Estimated by a model fitted to DFT

estimated r2SCAN+rVV10 run on La2BiO2 (103) grown on RbN3 (101) (remark: this method failed a lab check: work of separation) finished: interfacial work of separation = 0.71 J/m²